Throughout this document, values are a machine-learned model's estimates of what the named functional would produce, not calculations or measurements. Some random noise has been added.

Within the ML-HSE06 approximation, the E$_{b}$ (positive means attraction) for neutral pair from neutral constituents for a Ca dopant on a Ge site complexed with Hf in an interstitial position in zinc-blende SiGe (F-43m, ordered arrangement of the alloy atoms) takes the value about 2.71 eV.
The short answer is that the ML-r2SCAN work of separation for the interface between Au (001) and Ta2B (101) (CuAl2 type) containing 8.4e14 O atoms per square centimetre (remark: not checked against measurements) is about 0.6 J/m2.
For a system consisting of the Cu (111)/RuO2 (110) (rutile type) boundary decorated with Si at 0.13 monolayer coverage (remark: not checked against measurements), the ML-r2SCAN relaxed separation energy per unit area is about 1.6 J/m2.
Checked the ML-HSE06 incremental binding energy (separate cluster and interstitial minus the combined complex, all neutral) for the Ru_i defect held at a cluster of one Ge substituted next to a vacancy in diamond cubic Si (Fd-3m) and got about 4.1 eV.
The ML-HSE06 result for the binding energy (energy released on pairing) for neutral defects of a nearest-neighbor Li_Si–Ti_Si pair in 4H-silicon carbide is about 0.3 eV.
For a complex of one vacancy and one Mg and two Se on adjoining lattice sites in diamond cubic silicon, the ML-HSE06 overall cluster binding energy (all species neutral, positive when more stable than the fully separated parts) is 7.3 eV.
In ML-r2SCAN, the relaxed work of separation (cost per unit area of detaching the film, with the impurity on the more favourable face) associated with La (111) on Ti-terminated TiB2 (0001) (aluminium diboride type) with C impurities at 1.3e15 cm⁻² between them (remark: not checked against measurements) is about 3.8 J/m2.
For an interstitial Zn atom added to a vacancy decorated with three N on adjacent substitutional sites in Ge (germanium), the incremental binding energy (separate cluster and interstitial minus the combined complex, all neutral) expected from ML-HSE06 is 3.0 eV.
When an extra Al atom between lattice sites at the interface of Si (100) with an overlayer of PtGe2 (remark: an idealized interface) is treated with ML-r2SCAN, the segregation energy (final minus initial energy as the dopant leaves the semiconductor interior for the best interface site) is -3.16 eV.
Based on ML-HSE06, the binding energy (positive if they attract) (between neutral defects) for lithium substituting for zinc next to interstitial chromium in IGZO (InGaZnO4) (#10, ordered alloy structure) is estimated at 4.0 eV.
Result for an overlayer of CuAu (101) on HfO2 (101) (tetragonal zirconia structure) with an amount of O equivalent to 0.29 ML at the buried interface (remark: this method failed a lab check: a work of adhesion's change between two substrates), ML-r2SCAN+rVV10 level, relaxed separation work: 1.2 J/m2.
If you need the interfacial work of separation for the Al (111)/LaB6 (111) (calcium hexaboride type) junction incorporating O at a dose of 1.0e15 cm^-2 (remark: this method has passed no lab check, and failed one on pairs that react), ML-r2SCAN+rVV10 gives 0.5 J/m2.
For a system consisting of the Si3AlV cluster in Ge (remark: all defects neutral), the ML-HSE06 total binding energy is about 0.81 eV.
With the ML-HSE06 functional, the binding energy Eb for neutral pair from neutral constituents (positive if bound) for the complex formed by S on a lattice site and the N interstitial in diamond cubic Si works out to 1.7 eV.
[ML-r2SCAN] The segregation energy (energy change on moving the dopant from inside the semiconductor to its most stable interface site) for the Au_i defect at the interface between Rh and Ge (110) (remark: an idealized interface) is -2.7 eV.
The ML-HSE06 value of the pairing energy for neutral defects (energy released on pairing) for a complex of a substitutional Na impurity and interstitial Au (Na_Si–Au_i) in diamond cubic elemental silicon (Fd-3m) is 3.5 eV.
